Output of a DFT surrogate for known or invented materials (not calculations).

According to ML-r2SCAN+rVV10, Ba(110) on NbN(001) (remark: this method failed a lab check) has an ideal work of separation of 1.15 J/m^2.
According to ML-r2SCAN+rVV10, Pb(111) on Al-ended Ti3AlC2(0001) (312 MAX structure) (remark: this method failed a lab check) has an ideal work of separation of 1.28 J/m^2.
At the ML-r2SCAN+rVV10 level, Ga(010) on Al-terminated LiAlO₂(101) (remark: this method failed a lab check) shows an ideal work of separation of 1.23 J/m^2.
At the ML-r2SCAN+rVV10 level, Ag(111) on BaO(110) (remark: this method failed a lab check) shows an ideal work of separation of 0.83 J/m^2.
According to ML-r2SCAN+rVV10, La(001) on ThO₂(111) (remark: this method failed a lab check) has an ideal work of separation of 1.08 J/m^2.
According to ML-r2SCAN+rVV10, Co(0001) on LiYF₄(101) (remark: this method failed a lab check) has an ideal work of separation of 0.48 J/m^2.
According to ML-r2SCAN+rVV10, Mg(0001) on GaN(11−20) (remark: this method failed a lab check) has an ideal work of separation of 1.58 J/m^2.
According to ML-r2SCAN+rVV10, Co(0001) on B-ended ScB2(0001) (aluminium diboride structure) (remark: this method failed a lab check) has an ideal work of separation of 5.34 J/m^2.
According to ML-r2SCAN+rVV10, Ni(111) on TiN(110) (remark: this method failed a lab check) has an ideal work of separation of 3.60 J/m^2.
According to ML-r2SCAN+rVV10, CuPd(110) on Ti-ended CaTiO3(010) (orthorhombic perovskite structure) (remark: this method failed a lab check) has an ideal work of separation of 1.31 J/m^2.
At the ML-r2SCAN+rVV10 level, Zn(0001) on rutile-type TiO₂(110) (remark: this method failed a lab check) shows an ideal work of separation of 0.86 J/m^2.
According to ML-r2SCAN+rVV10, CuZn(110) on CaSnO₃(001) (remark: this method failed a lab check) has an ideal work of separation of 1.43 J/m^2.
According to ML-r2SCAN+rVV10, Na(110) on β-gallia-type Ga₂O₃(010) (remark: this method failed a lab check) has an ideal work of separation of 1.56 J/m^2.
According to ML-r2SCAN+rVV10, Pt(001) on N-terminated tungsten carbide-type TaN(0001) (remark: this method failed a lab check) has an ideal work of separation of 3.11 J/m^2.
At the ML-r2SCAN+rVV10 level, Cu₃Au(111) on HfGeO₄(001) (remark: this method failed a lab check) shows an ideal work of separation of 0.74 J/m^2.
At the ML-r2SCAN+rVV10 level, Co(0001) on VC(001) (remark: this method failed a lab check) shows an ideal work of separation of 3.18 J/m^2.
At the ML-r2SCAN+rVV10 level, Ir(111) on NbB(111) (remark: this method failed a lab check) shows an ideal work of separation of 5.18 J/m^2.
At the ML-r2SCAN+rVV10 level, K(110) on Y2Si2O7(111) (thortveitite structure) (remark: this method failed a lab check) shows an ideal work of separation of 0.43 J/m^2.
According to ML-r2SCAN+rVV10, Ga(010) on Nb₂C(01−12) (remark: this method failed a lab check) has an ideal work of separation of 3.02 J/m^2.
According to ML-r2SCAN+rVV10, NiAl(110) on ZrSiO₄(100) (remark: this method failed a lab check) has an ideal work of separation of 0.86 J/m^2.
At the ML-r2SCAN+rVV10 level, Pt(111) on TaB(101) (CrB structure) (remark: this method failed a lab check) shows an ideal work of separation of 4.78 J/m^2.
According to ML-r2SCAN+rVV10, Zn(0001) on SnO2(110) (rutile structure) (remark: this method failed a lab check) has an ideal work of separation of 1.12 J/m^2.
According to ML-r2SCAN+rVV10, Cr(110) on ZnTiO₃(10−14) (remark: this method failed a lab check) has an ideal work of separation of 2.16 J/m^2.
According to ML-r2SCAN+rVV10, Sn(100) on Ti₂N(111) (remark: this method failed a lab check) has an ideal work of separation of 1.90 J/m^2.
According to ML-r2SCAN+rVV10, Pb(111) on B-terminated ZrB₂(0001) (remark: this method failed a lab check) has an ideal work of separation of 2.22 J/m^2.
At the ML-r2SCAN+rVV10 level, Re(0001) on Ta2O5(111) (B-type pentoxide structure) (remark: this method failed a lab check) shows an ideal work of separation of 1.50 J/m^2.
According to ML-r2SCAN+rVV10, Ta(110) on NbB(111) (CrB structure) (remark: this method failed a lab check) has an ideal work of separation of 4.97 J/m^2.
According to ML-r2SCAN+rVV10, Os(0001) on Pd₂Si(11−21) (remark: this method failed a lab check) has an ideal work of separation of 4.04 J/m^2.
At the ML-r2SCAN+rVV10 level, Pt(001) on Ta2C(01−12) (anti-CdI2 structure) (remark: this method failed a lab check) shows an ideal work of separation of 5.14 J/m^2.
According to ML-r2SCAN+rVV10, Ti(0001) on Li₂O(110) (remark: this method failed a lab check) has an ideal work of separation of 2.09 J/m^2.
According to ML-r2SCAN+rVV10, Ni(111) on MoB(110) (remark: this method failed a lab check) has an ideal work of separation of 4.26 J/m^2.
According to ML-r2SCAN+rVV10, Ca(001) on LiNbO3(11−20) (lithium niobate structure) (remark: this method failed a lab check) has an ideal work of separation of 1.82 J/m^2.